# Approximate values from a learned model for possibly hypothetical materials (not first-principles results)

Calculations on a Pd(111)/V-terminated VB₂(0001) stack with ML-r2SCAN+rVV10 (remark: this method failed a lab check) yield a work of separation (WoS) of 5.44 J/m^2. With ML-r2SCAN+rVV10 with HSE06 band edges, we obtain for substitutional fluorine on the oxygen site in GaZrO₃ (C2/m, #12) (remark: further charges may be stable) a donor level (0/+) above Ev of 3.35 eV. With an ML model of the study of adsorption in HSE06 (starting from r2SCAN's structures), we obtain for the (112̄1) face of NdIrGa (P6̄2m, #189) a DFT-HSE06 adsorption energy of atomic hydrogen of -0.75 eV. With ML-r2SCAN+rVV10, averaged at 300 K, we obtain for Ca2CdSe3 (Pnma) an average effective mass of holes of 0.99 m0. With ML-r2SCAN meta-GGA, we obtain for the crystalline Ta₃HfC₄/amorphous HfO₂ interface (remark: a learned potential made the glass) an unrelaxed interfacial separation energy per unit area of 2.02 J/m^2. With ML-r2SCAN meta-GGA, we obtain for LaSi₂ on top of SiGe(110) an interface energy of 0.72 J/m^2. Calculations on CaY2S3 (C2/m) with ML-HSE06 hybrid DFT yield a predicted bandgap of 0.00 eV. With ML-GGA-PBEsol, we obtain for the (013) face of Li₆PrMg₃B₁₂H₅ (Imm2, #44) an electron work function of 3.12 eV. Calculations on Al₀.₄₁Mg₀.₄Sn₀.₁Sr₀.₀₉O₁.₃₀₅ glass with ML-r2SCAN meta-GGA (remark: a learned potential made the glass) yield a predicted energy gap including band tails of 3.44 eV. Calculations on a film of trigonal BaMg₂Bi₂(0001) on B1 MgO(100) with ML-r2SCAN+rVV10 with HSE06 band edges yield a ΔEv (BaMg₂Bi₂ relative to MgO) of 3.93 eV. With ML-r2SCAN with HSE06 band edges, we obtain for Rb vacancy in Rb4WS5 (P21) (remark: further charges may be stable) a donor level (0/+) above Ev of 0.42 eV. With an ML model of a learned potential, we obtain for SiYOxNy glass (Si:Y = 73:27, O:N = 66:34) a density of 3.40 g/cm^3.